# Predictions of a model fitted to DFT for materials that may not exist (not first-principles results)

[ML-r2SCAN meta-GGA] Cs2MgH3F (space group Immm): effective hole mass = 1.22 m₀
[ML-r2SCAN meta-GGA] TaO(SbO4) (space group P4/n): effective hole mass = 3.4 m₀
[ML-r2SCAN+rVV10] monoclinic C9H8N3O5SeV (space group P21/m, No. 11): effective hole mass = 3.7 m₀
[ML-r2SCAN+rVV10] Cs3AuTe2 (space group R-3c): effective hole mass = 2.96 m₀
[ML-r2SCAN+U+rVV10] monoclinic barium manganese tin chloride Ba2MnSnCl8 (space group P2/m, No. 10): effective hole mass = 2.33 m₀
[ML-r2SCAN+rVV10] Mg7CdGa8Se8S12 (space group R3m): effective hole mass = 1.70 m₀
[ML-r2SCAN+U] monoclinic BiCuMn2Hf2O10 (space group P21/c, No. 14): effective hole mass = 4.6 m₀
[ML-r2SCAN+rVV10] triclinic Ag8I4Br2ClF (space group P-1, No. 2): effective hole mass = 1.11 m₀
[ML-r2SCAN+rVV10] monoclinic WN2O7 (space group P21, No. 4): effective hole mass = 6.6 m₀
[ML-r2SCAN+rVV10] KLiAsP30H3 (space group Cc): effective hole mass = 2.41 m₀
[ML-r2SCAN+U] triclinic CoFeCaCl3F3 (space group P-1, No. 2): effective hole mass = 25.2 m₀
[ML-r2SCAN meta-GGA] La2MnCu3IO11 (space group P-1): effective hole mass = 8.7 m₀
[ML-r2SCAN+U+rVV10] monoclinic V5MnBrCl11 (space group Cc, No. 9): effective hole mass = 22.8 m₀
[ML-r2SCAN meta-GGA] orthorhombic erbium titanium oxide Er2TiO5 (space group Pnma, No. 62): effective hole mass = 2.44 m₀
[ML-r2SCAN meta-GGA] tetragonal sodium osmium oxide Na4OsO5 (space group I4/m, No. 87): effective hole mass = 12.5 m₀
[ML-r2SCAN meta-GGA] orthorhombic cesium copper selenide CsCuSe2 (space group Cmcm, No. 63): effective hole mass = 1.34 m₀
[ML-r2SCAN meta-GGA] monoclinic Ag3Ti2La4LiS12 (space group C2/m, No. 12): effective hole mass = 0.81 m₀
[ML-r2SCAN+rVV10] tetragonal LiRbBrCl (space group I-42d, No. 122): effective hole mass = 2.94 m₀
[ML-r2SCAN meta-GGA] tetragonal AlGa5Ba4O12Te (space group I-4, No. 82): effective hole mass = 11.5 m₀
[ML-r2SCAN meta-GGA] trigonal indium scandium neptunium oxide InScNpO6 (space group P-31c, No. 163): effective hole mass = 18.5 m₀
[ML-r2SCAN+rVV10] hexagonal CaBaAsH (space group P63mc, No. 186): effective hole mass = 1.83 m₀
[ML-r2SCAN+U] monoclinic Fe8In7AlLa2O27 (space group C2, No. 5): effective hole mass = 3.6 m₀
[ML-r2SCAN+rVV10] cubic cesium rubidium indium chloride Cs2RbInCl6 (space group Fm-3m, No. 225): effective hole mass = 3.15 m₀
[ML-r2SCAN meta-GGA] Tb3Nd3AlGaCo2S14 (space group P63): effective hole mass = 4.7 m₀
[ML-r2SCAN+rVV10] orthorhombic cesium sodium iodide CsNa2I3 (space group Immm, No. 71): effective hole mass = 1.59 m₀
[ML-r2SCAN+rVV10] tetragonal H5I4Cl (space group I4, No. 79): effective hole mass = 1.35 m₀
[ML-r2SCAN+U+rVV10] monoclinic cesium magnesium manganese chloride CsMgMnCl6 (space group C2, No. 5): effective hole mass = 9.5 m₀
[ML-r2SCAN+rVV10] La2GeSe5 (space group P21/c): effective hole mass = 0.99 m₀
[ML-r2SCAN meta-GGA] trigonal sodium copper zinc telluride NaCuZnTe2 (space group P3m1, No. 156): effective hole mass = 0.52 m₀
[ML-r2SCAN+rVV10] Ba5Sb2O2 (space group Ima2): effective hole mass = 0.68 m₀
[ML-r2SCAN+rVV10] trigonal cesium strontium yttrium bromide CsSrYBr6 (space group P-31c, No. 163): effective hole mass = 7.0 m₀
[ML-r2SCAN meta-GGA] Zr3GeO8 (space group P2): effective hole mass = 3.7 m₀